- Zr2CoPt in Amm2, orthorhombic: ML-DFT-r2SCAN plasma frequency 3.1 eV
- YPtZn11 in C2/m, monoclinic: ML-DFT-r2SCAN plasma frequency 5.3 eV
- Sr2RhNi3Al4 in P-4m2: ML-DFT-r2SCAN plasma frequency 4.1 eV
- V3TaC in C2/m, monoclinic: ML-DFT-r2SCAN plasma frequency 3.5 eV
- MgCu4Sn-type GdMgNi4: ML-DFT-r2SCAN plasma frequency 3.5 eV
- Ba24HfIn12Au3 in P4/nmm: ML-DFT-r2SCAN plasma frequency 1.3 eV
- Nb2NiIr5 in Amm2: ML-DFT-r2SCAN plasma frequency 3.7 eV
- NbNiCuAl in F-43m, cubic: ML-DFT-r2SCAN plasma frequency 4.3 eV
- Ca5La5Mg2Ga2Ni2 in R3m, rhombohedral: ML-DFT-r2SCAN plasma frequency 1.6 eV
- YbAu2Si2 in I4/mmm, tetragonal: ML-DFT-r2SCAN plasma frequency 4.8 eV
- KAu3In4 in P4/mmm, tetragonal: ML-DFT-r2SCAN plasma frequency 6.0 eV
- Sc3Hf3RhS2 in P-62m, hexagonal: ML-DFT-r2SCAN plasma frequency 2.9 eV
- AlPdS3 in Cmc2_1, orthorhombic: ML-DFT-r2SCAN plasma frequency 2.0 eV
- SrSi2Mg4 in P6_3/mmc, hexagonal: ML-DFT-r2SCAN plasma frequency 3.0 eV
- Ni2MnCuN in P4/mmm: ML-DFT-r2SCAN plasma frequency 3.0 eV
- Mg2VFeNi8B3 in P2/m: ML-DFT-r2SCAN plasma frequency 2.5 eV
- NiCu3Au2 in Cmmm, orthorhombic: ML-DFT-r2SCAN plasma frequency 5.8 eV
- Hf5Ti2N8 in Cmmm, orthorhombic: ML-DFT-r2SCAN plasma frequency 5.1 eV
- LaMg2Pd in Cmcm, orthorhombic: ML-DFT-r2SCAN plasma frequency 3.3 eV
- Al2Cu2Si9Ni3 in C2: ML-DFT-r2SCAN plasma frequency 4.4 eV
- Sr2CoZnN in P4/mmm: ML-DFT-r2SCAN plasma frequency 2.8 eV
- Ca3Pd4Sn2 in C2/m: ML-DFT-r2SCAN plasma frequency 4.2 eV
- Sc6NbTe2 in P-1, triclinic: ML-DFT-r2SCAN plasma frequency 1.5 eV
- SrCa2Cu9GeAu7 in P3m1, trigonal: ML-DFT-r2SCAN plasma frequency 4.4 eV
- LaNiInGa2 in P4/nmm: ML-DFT-r2SCAN plasma frequency 4.5 eV
- Ba3LaAg4 in Pm, monoclinic: ML-DFT-r2SCAN plasma frequency 2.3 eV
- Sr3Ta6NbGaS9 in Pm, monoclinic: ML-DFT-r2SCAN plasma frequency 1.6 eV
- Hf3Co2Ni in P-3m1, trigonal: ML-DFT-r2SCAN plasma frequency 3.9 eV
- In6SnAl in P4/mmm, tetragonal: ML-DFT-r2SCAN plasma frequency 9.1 eV
- LiErSn in P6_3mc, hexagonal: ML-DFT-r2SCAN plasma frequency 1.9 eV
- SmPd4SnP2 in P4/mmm, tetragonal: ML-DFT-r2SCAN plasma frequency 4.5 eV
- Na2HfSb2 in C2/m, monoclinic: ML-r2SCAN+rVV10, from the Fermi surface mean plasma frequency 1.2 eV